Approximate values: calculated results with some random noise added.

Density functional theory with approximate DFT-r2SCAN puts the lowest energy found relative to the nearest-neighbour configuration for defects 3.23 Å apart in charge state +1 for In on Ga's site next to S on N's site in wurtzite GaN (P63mc) at -0.50 eV.
For a tungsten–carbon defect pair (W_In–C_O) in bixbyite In2O3 (remark: a level of C_O–W_In may be missing), the approximate DFT-r2SCAN lowest energy found relative to the nearest-neighbour configuration for defects 4.78 Å apart in charge state +1 is about 2.0 eV.
For a vacancy–oxygen defect pair (Vac_B–O_N) in c-BN, approximate DFT-r2SCAN gives the lowest energy found relative to the nearest-neighbour configuration for defects 2.99 Å apart in charge state -2 as about 2.3 eV.
Note on a silicon–phosphorus defect pair (Si_Ga–P_N) in wurtzite GaN: lowest energy found relative to the nearest-neighbour configuration for defects 3.23 Å apart in charge state +1 with approximate DFT-r2SCAN is about 0.2 eV.
In approximate DFT-r2SCAN, the lowest energy found relative to the nearest-neighbour configuration for defects 5.45 Å apart in charge state +2 associated with O on P's site next to S on P's site in zinc-blende GaP (F-43m) is about -0.1 eV.
Density functional theory with approximate DFT-r2SCAN puts the lowest energy found relative to the nearest-neighbour configuration for defects 3.61 Å apart in charge state +3 for Nb on Zr's site next to a vacancy of O in monoclinic ZrO2 (P21/c) at 0.11 eV.
The approximate DFT-r2SCAN value of the lowest energy found relative to the nearest-neighbour configuration for defects 4.2 Å apart in charge state -1 for a fluorine–carbon defect pair (F_O–C_O) in monoclinic ZrO2 (P2_1/c) is about 0.1 eV.
Density functional theory with approximate DFT-r2SCAN puts the lowest energy found relative to the nearest-neighbour configuration for defects 4.78 Å apart in charge state +3 for a silicon–arsenic defect pair (Si_B–As_B) in cubic BAs (F-43m) at -0.2 eV.
